# Values estimated by a neural network for known or invented materials

1. Ag(111)/rhombohedral InSe(0001) interface: ML-r²SCAN+rVV10 with HSE06 band edges (remark: this method failed a lab check) barrier height Φ_Bn -0.28 eV
2. Ag2F(10-10)/CaMoO4(001) interface: ML-r²SCAN+rVV10 with HSE06 band edges (remark: this method failed a lab check) barrier height Φ_Bn 1.30 eV
3. CuAl2(211)/RbI(110) interface, coincidence cell 4: ML-r²SCAN+rVV10 with HSE06 band edges (remark: this method failed a lab check) barrier height Φ_Bn 1.94 eV
4. HfRu(110)/PbZrO3(001) interface: ML-r²SCAN+rVV10 with HSE06 band edges (remark: this method failed a lab check) barrier height Φ_Bn 0.36 eV
5. WC(10-10)/YNiSb(100) interface: ML-r²SCAN+rVV10 with HSE06 band edges (remark: this method failed a lab check) barrier height Φ_Bn 0.27 eV
6. P63/mmc PtSb(10-11) on I23 Bi12SiO20(100): ML-r²SCAN+rVV10 with HSE06 band edges (remark: this method failed a lab check) barrier height Φ_Bn 1.13 eV
7. V2AlC(0001)/Ca2ZnN2(001) interface: ML-r²SCAN+rVV10 with HSE06 band edges (remark: this method failed a lab check) barrier height Φ_Bn 0.88 eV
8. PtSi(100)/Ca3PN(110) interface: ML-r²SCAN+rVV10 with HSE06 band edges (remark: this method failed a lab check) barrier height Φ_Bn 1.23 eV
9. P-3m1 Ta2C(0001) on P4/ncc Sr3SiO5(101): ML-r²SCAN+rVV10 with HSE06 band edges (remark: this method failed a lab check) barrier height Φ_Bn 1.93 eV
10. Al(100)/PtO2(110) interface: ML-r²SCAN+rVV10 with HSE06 band edges (remark: this method failed a lab check) barrier height Φ_Bn 0.86 eV
11. Fd-3m MgCu2(100) on F-43m GaP(100): ML-r²SCAN+rVV10 with HSE06 band edges (remark: this method failed a lab check) barrier height Φ_Bn 1.38 eV
12. TbTe(100)/AlAs(110) interface: ML-r²SCAN+rVV10 with HSE06 band edges (remark: this method failed a lab check; 4f levels left out) barrier height Φ_Bn 0.76 eV
13. Sb2Te(0001)/Sc2O3(110) interface: ML-r²SCAN+rVV10 with HSE06 band edges (remark: this method failed a lab check) barrier height Φ_Bn 3.00 eV
14. R-3m Bi(0001) on F-43m HoNiSb(100): ML-r²SCAN+rVV10 with HSE06 band edges (remark: this method failed a lab check; 4f levels left out) barrier height Φ_Bn 0.19 eV
15. Co2MnAl(110)/Tl2BeF4(001) interface: ML-r²SCAN+rVV10 with HSE06 band edges (remark: this method failed a lab check) barrier height Φ_Bn 2.11 eV
16. NiB(010)/Ag2SiS3(001) interface: ML-r²SCAN+rVV10 with HSE06 band edges (remark: this method failed a lab check) barrier height Φ_Bn 1.33 eV
17. ZrAl3(001)/SnF4(001) interface: ML-r²SCAN+rVV10 with HSE06 band edges (remark: this method failed a lab check) barrier height Φ_Bn -0.05 eV
18. Cmcm NbB(010) on R-3m B6P(10-11): ML-r²SCAN+rVV10 with HSE06 band edges (remark: this method failed a lab check) barrier height Φ_Bn 1.40 eV
19. Dy(10-10)/RuGa2(010) interface: ML-r²SCAN+rVV10 with HSE06 band edges (remark: this method failed a lab check; 4f levels left out) barrier height Φ_Bn 0.79 eV
20. Fm-3m Ir(111) on R-3 BaSnF6(10-10): ML-r²SCAN+rVV10 with HSE06 band edges (remark: this method failed a lab check) barrier height Φ_Bn 1.75 eV
21. InTe(111)/SiC(110) (F-43m) interface, coincidence cell 2: ML-r²SCAN+rVV10 with HSE06 band edges (remark: this method failed a lab check) barrier height Φ_Bn 0.62 eV
22. I4/mcm Ta2Ni(101) on F-43m GaP(100), fit 2: ML-r²SCAN+rVV10 with HSE06 band edges (remark: this method failed a lab check) barrier height Φ_Bn 1.43 eV
23. CoSi2(110)/monoclinic HfO2(111) interface, coincidence cell 2: ML-r²SCAN+rVV10 with HSE06 band edges (remark: this method failed a lab check) barrier height Φ_Bn 1.72 eV
24. Sb2Te(0001)/GaP(110) interface: ML-r²SCAN+rVV10 with HSE06 band edges (remark: this method failed a lab check) barrier height Φ_Bn 1.33 eV